Source of all values: a machine-learned model estimating the named method's output, not calculations or measurements. Some random noise has been added.

The table lists the estimated r2SCAN+rVV10 work of separation after relaxation for AgMg(110) on LaScO3(100) (orthorhombic perovskite structure) with an amount of B equivalent to 2/3 ML trapped beneath the film (remark: this method failed a lab check: a work of adhesion's change between two substrates) as 1.32 J m⁻².
For WSi-terminated W5Si3(110) (W5Si3 structure) coated with Al3Sc(111), with F at an areal density of 12.7 nm^-2 at the boundary (remark: this method has passed no lab check, and failed one on pairs that react), the estimated r2SCAN+rVV10 relaxed adhesion energy (work per area to split the interface, minimized over which surface keeps the impurity) is 1.1 J m⁻².
The estimated r2SCAN+rVV10 work of separation for the Co(0001)/LiF(001) (rock salt structure) interface with an amount of N equivalent to 2/3 ML (remark: this method failed a lab check: a work of adhesion's change between two substrates) is 0.23 J m⁻².
Next is SrO(001) (rock salt structure) coated with Cu3Au(111), with 9.8 atoms of P per square nanometre at the boundary (remark: not checked against measurements), where estimated r2SCAN puts the relaxed work of separation (cost per unit area of detaching the film, with the impurity on the more favourable face) at 0.3 J m⁻².
